Learned estimates of DFT results (not simulated directly)

ML-r2SCAN+rVV10 run on Bi2Ge3S6 (P-3) finished: effective hole mass = 0.67 m₀